Source of all values: a machine-learned model estimating the named method's output, not calculations or measurements. Some random noise has been added.

Evaluating the segregation energy (best interface site versus semiconductor bulk, negative values favour pile-up) for Au at an interstitial site at the plane of contact between amorphous Hf0.6Mg0.4O1.6 and Si(001) (remark: an idealized interface; a learned potential made the glass) with ML-predicted r2SCAN gives about -1.9 eV.
ML-predicted HSE06 puts the pair binding energy (energy of the isolated neutral defects minus that of the neutral pair) for the nearest-neighbour configuration of the Ag_i defect and an extra Ta atom between lattice sites in Al2O3 (R-3c) at 0.72 eV.
With the ML-predicted HSE06 functional, the defect-pair binding energy for the 1NN complex of a single N interstitial with Pd at an interstitial site in Ge (remark: all defects neutral) works out to 1.3 eV.
Estimated interfacial work of separation for Ag(111) deposited over C at an areal density of 9.3 nm^-2 on Al-ended Ti2AlC(0001) (211 MAX structure) (remark: not checked against measurements) (ML-predicted r2SCAN): 0.7 J/m2.
The value we adopt for the ML-predicted r2SCAN segregation energy (minimum dopant energy over interface sites minus its energy within the semiconductor) of a substitutional C atom at the boundary between Ge(111) and a film of Nb (remark: an idealized interface) is -1.3 eV.
What does ML-predicted r2SCAN+rVV10 give for the relaxed work of adhesion of the Pb(001)/Ti-ended 211 MAX-type Ti2AlC(0001) stack with 8.3 Si atoms per square nanometre between the layers (remark: this method has passed no lab check, and failed one on pairs that react)? 1.64 J/m2.
The ML-predicted HSE06 prediction for the pair binding energy (energy of the isolated neutral defects minus that of the neutral pair) of the Na interstitial adjacent to F at an interstitial site in Ge (Fd-3m) is 1.0 eV.
The table lists the ML-predicted HSE06 binding energy (cost of moving the two defects far apart, all species neutral) for the nearest-neighbour configuration of a single vanadium atom replacing Si and Na substituting for Si in Si as 3.0 eV.
Density functional theory with ML-predicted r2SCAN puts the interfacial work of separation (both surfaces relaxed, impurity retained by the one that binds it more strongly) for the Ga(010)/MgF2(110) (rutile structure) interface with 1 ML of O (remark: not checked against measurements) at 0.8 J/m2.
